ML-r²SCAN gives Zn2ZrO4 in Imma (remark: without LO-TO splitting) an ω_max(Γ) of 678 cm-1.